At the ML model of a dielectric-dependent hybrid+SOC level, the CaGe0.5Zr0.5O3–PbTi0.75Hf0.25O3 heterointerface, coherently strained to (001)-oriented SrTiO3 (remark: this method failed a lab check) shows a conduction-band offset (PbHf0.25Ti0.75O3 minus CaZr0.5Ge0.5O3) of -2.59 eV.
At the ML-r²SCAN with HSE06 band edges level, Ni3Si on BP(001) (remark: this method failed a lab check) shows an electron barrier height of 1.33 eV.
According to ML-r²SCAN, BeAl4O7 [Pmn2_1] (300 K) has an isotopically pure lattice thermal conductivity of 15.6 W/mK.
At the ML-r²SCAN level, Ag3Au7 [P4/mmm] shows a heat of formation of -0.05 eV per atom.